# Values estimated by a neural network for real and hypothetical materials

According to ML-HSE06, a substitutional Br impurity at the S site in NdPS in Pnma (remark: further charges may be stable; 4f levels left out) has a (1+/0) charge transition level above the VBM of 0.7 eV.
According to ML-r2SCAN+rVV10, Cs₂CdS₂ in Ibam (temperature: 300) has an isotope-pure κph at T = 300 K, averaged over directions (BTE, r2SCAN) of 0.8 W m⁻¹ K⁻¹.
According to ML-r2SCAN+rVV10 with HSE06 band edges, monolayer GaTe on NbSe2 (remark: this method failed a lab check) has a barrier height ΦBn of 1.7 eV.
According to ML-r2SCAN+rVV10, 1L-GaTe on a ZrSiSe electrode has an unrelaxed separation energy per unit area of 0.3 J/m^2.
According to ML-r2SCAN+rVV10 with HSE06 band edges, Cu₃Au(111) deposited on LiF(001) has a barrier height ΦBn of 6.4 eV.
At the ML-r2SCAN with HSE06's shift level, amorphous Hf90Co10 oxide (remark: a learned potential made the glass; this method failed a lab check) shows an estimated optical band gap (Tauc) of 4.6 eV.
At the ML-r2SCAN+rVV10 level, glassy In–Sn–Al–O (20.5 at.% In, 10.2 at.% Sn, 7.2 at.% Al and 62 at.% O) (remark: a learned potential made the glass) shows a ΔEf of -2.0 eV per atom.
According to ML-r2SCAN, the a-HfSiO₄–crystalline Lu₃Mg interface, with 2 O/nm² at the interface (remark: a learned potential made the glass; this method failed a lab check) has an effective gate work function φm,eff of 3.7 eV.